Output of a DFT surrogate

Calculations on the (112) surface of Ir2ZnAl [#139] with an ML model of the study of adsorption in HSE06+D4 (starting from r2SCAN's structures) yield a ΔE_ads of S (HSE06-D4) of -2.08 eV. Calculations on SrAl2Si2O8 [#15] with ML-r2SCAN yield a predicted VBM–CBM gap of 5.49 eV. Calculations on a-Ni-N (24 at.% N, balance Ni) with ML-r2SCAN (remark: a learned potential made the glass; the modulus is about 15% above a fully relaxed glass's) yield a modulus of elasticity in tension of 117 GPa. With ML-r2SCAN, we obtain for MgCo3Ge2 [P6/mmm] a G-modulus of 79 GPa. Calculations on the In vacancy (V_{In}) in Cs2InSb2 [#62] with ML-HSE06 (remark: further charges may be stable) yield a (+/0) level relative to the valence band maximum of 0.59 eV. With ML-r2SCAN, we obtain for an amorphous SiO2/HfO2 stack with an oxide layer whose cations are 75% polonium and 25% titanium (remark: a learned potential made the glass; this method failed a lab check; the HfO2 is largely crystalline) a change in threshold voltage of -0.826 V. With an ML model of the study of a defect (r2SCAN+rVV10, against HSE06's band edges), we obtain for a substitutional Li impurity at the Zn site (Li_{Zn}) in Mg2ZnS3 [#9] (remark: further charges may be stable) a ΔH_f of the defect at E_F = E_VBM + E_g/2 in its most favorable growth limit of 0.11 eV. Calculations on KBaMg3As3 [#129] with ML-r2SCAN+rVV10 (remark: without LO-TO splitting) yield a highest Γ-point phonon frequency of 317 cm-1. Calculations on the In0.375Ga0.625As0.8125P0.1875/GaAs heterojunction, (001) orientation, at the in-plane lattice constant of In0.5625Ga0.4375P with ML-HSE06 with spin–orbit coupling (remark: this method failed a lab check) yield a valence band offset (first layer relative to the second layer) of 0.01 eV. Calculations on AgBr(111) (Fm-3m) deposited on KN3(100) (I4/mcm) with ML-r2SCAN+rVV10 with HSE06 band edges yield a valence band offset (film relative to the substrate) of 0.66 eV. Calculations on a-Se-Ge (13 at.% Ge, balance Se) with an ML model of a learned potential yield a mass density of 4.01 g/cc. Calculations on Ba3SeS2 [#164] with ML-HSE06 yield a predicted VBM–CBM gap of 2.89 eV. With ML-r2SCAN, we obtain for NiIr3Ge4 [#6] a plasma frequency ω_p of 3.73 eV. Calculations on Ge2O3Cl2 [#199] with ML-HSE06 with spin-orbit coupling where it matters, over all directions yield a conduction-band effective mass of 0.56 mₑ. With ML-r2SCAN+rVV10 with HSE06 band edges, we obtain for the Pd(001)/zinc blende-structured SiC(110) interface an electron Schottky barrier of 0.94 eV. With ML-r2SCAN+rVV10 with HSE06 band edges, we obtain for SnSe(100) (Pnma) deposited on Al5C3N(0001) (P6_3/mmc) a valence band offset (film relative to the substrate) of 0.32 eV.